Surrogate-model predictions

diamond, substitutional oxygen on the carbon sublattice next to interstitial nitrogen
functional: ML-predicted HSE06
remark: shallow levels aren't counted
energy of the +1/0 transition above the valence band top: 1.8 eV

α-quartz SiO2, Li_Si substitutional defect paired with the S_O substitutional defect at nearest-neighbour distance
functional: ML-HSE06
remark: shallow levels aren't counted
transition level above valence band (+1/0): 2.75 eV

θ-Al2O3 in C2/m, O vacancy adjacent to substitutional Li on the Al site
functional: ML-HSE06
remark: shallow levels aren't counted
E(+1/0) − E_VBM: 0.43 eV

4H-SiC, complex of one Ag atom in place of a host Si atom and Si substituting for C at nearest-neighbour separation
functional: ML-HSE06
remark: shallow levels aren't counted
(-2/-3) level measured from the valence band maximum: 2.92 eV

α-GaN, substitutional S on the N sublattice paired with a Cr_i interstitial
functional: surrogate HSE06
remark: shallow levels aren't counted
transition level above valence band (+3/+2): 1.09 eV

hexagonal BN, Be_B substitution next to an O_i interstitial
functional: ML-predicted HSE06
remark: shallow levels aren't counted
transition level for +1/0 relative to the VBM: 0.45 eV

bixbyite Sc2O3, Zn occupying one Sc site and Cl substituting for O on neighbouring sites
functional: ML-predicted HSE06
remark: shallow levels aren't counted
energy of the +2/+1 transition above the valence band top: 0.68 eV

HfSiO4 in I41/amd, Cu on Hf's site next to P on Hf's site
functional: ML-HSE06
remark: shallow levels aren't counted
0/-1 thermodynamic level (from VBM): 1.84 eV

m-zirconium dioxide, interstitial vanadium paired with lanthanum incorporated on the zirconium sublattice
functional: ML-HSE06 hybrid DFT
remark: shallow levels aren't counted
(0/-1) charge transition level above the VBM: 4.23 eV

rutile GeO2 in P42/mnm, first-neighbour pair formed by the Zn_Ge substitutional defect and the N_i defect
functional: ML-estimated HSE06
remark: shallow levels aren't counted
E(+1/0) − E_VBM: 1.47 eV

c-In2O3, nearest-neighbor pair of a Mn_i interstitial and a H interstitial
functional: surrogate HSE06
remark: shallow levels aren't counted
transition level above valence band (+2/+1): 2.18 eV

diamond cubic Si, Zn on Si's site next to interstitial K
functional: surrogate HSE06
remark: shallow levels aren't counted
E(0/-1) − E_VBM: 0.33 eV